Surrogate-model predictions

Formula  Method  Remark  Work of separation [J/m²]
Pt(110) [Fm-3m] on a SrN6(011) [Fddd] substrate  ML-predicted r²SCAN+rVV10  this method failed a lab check: work of separation  1.02